These calculated values have been blurred a little, so none is exact

Task: estimate the approximate HSE06 result for a vacancy–Al defect pair (V_N–Al_Si) in sinoite (disilicon dinitride oxide) (remark: Al_Si–v_N can rearrange into a lower defect; v_N can rearrange into a lower defect).
Answer: pair binding energy (energy released on pairing) for n-type limit, EF = Ec -1.31 eV

Q: What does approximate HSE06 give for a vacancy of Ca next to a vacancy of F in CaF2 in Fm-3m (remark: the host may rearrange around v_Ca(0))?
A: The pair binding energy (energy released on pairing) for neutral defects is 6.9 eV.

Task: estimate the approximate HSE06 result for a vacancy of Al next to interstitial H in wurtzite AlN in P63mc (remark: v_Al can rearrange into a lower defect).
Answer: pair binding energy (energy released on pairing) for neutral defects 5.12 eV

Q: What does approximate HSE06 give for a vacancy–P defect pair (V_Si–P_Si) in zircon (ZrSiO4) (remark: P_Si–v_Si(+1) can rearrange into a lower defect; the host may rearrange around P_Si–v_Si(+1); P_Si–v_Si can rearrange into a lower defect; v_Si(0) can rearrange into a lower defect; the host may rearrange around v_Si(0); v_Si can rearrange into a lower defect)?
A: The pair binding energy (energy released on pairing) for (P_Si-V_Si)^{1+} formed from P_Si^{1+} + V_Si^{0} is -0.33 eV.

Task: estimate the approximate HSE06 result for a B–B defect pair (B_Si–B_Si) in 3C-silicon carbide in F-43m.
Answer: pair binding energy (energy released on pairing) for (B_Si-B_Si)^{0} formed from B_Si^{0} + B_Si^{0} 0.72 eV

Q: What does approximate HSE06 give for C on N's site next to Cd on Ga's site in wurtzite GaN in P63mc?
A: The pair binding energy (energy released on pairing) for (C_N-Cd_Ga)^{1-} formed from C_N^{0} + Cd_Ga^{1-} is 0.79 eV.

Task: estimate the approximate HSE06 result for a Ga–B defect pair (Ga_Si–B_Si) in diamond cubic silicon.
Answer: pair binding energy (energy released on pairing) for (B_Si-Ga_Si)^{1-} formed from B_Si^{1-} + Ga_Si^{1-} + h⁺ 0.01 eV

Task: estimate the approximate HSE06 result for a Li–Cl defect pair (Li_Ga–Cl_O) in monoclinic gallium oxide.
Answer: pair binding energy (energy released on pairing) for neutral defects 4.3 eV